(01-12)-oriented MnRhSn₄ surface (#165) by ML-PBEsol -> surface formation energy 1.0 J m⁻²
(110)-oriented NiAu₈ surface (#67) by ML-r²SCAN -> surface formation energy 1.0 J m⁻²
La2Nd4O9 (R-3m), (0001) surface by ML-r²SCAN+rVV10 -> surface formation energy 1.0 J m⁻²
Co4Sb6P9Ir (P1), (010) surface by ML-r²SCAN -> surface formation energy 1.0 J m⁻²
(010)-oriented NRh₂Si surface (#63) by ML-r²SCAN -> surface formation energy 1.4 J m⁻²
(01-11)-oriented Au₂LuAlS₄ surface (#164) by ML-r²SCAN -> surface formation energy 0.4 J m⁻²
(10-12)-oriented RbZrO₃ surface (#194) by ML-r²SCAN+rVV10 -> surface formation energy 0.7 J m⁻²
(011)-oriented Ca₃IrO₅ surface (#38) by ML-r²SCAN -> surface formation energy 1.1 J m⁻²